Neural-network predictions

ML-r²SCAN run on KNa(SH)2 (I4/m) finished: formation enthalpy = -0.86 eV atom⁻¹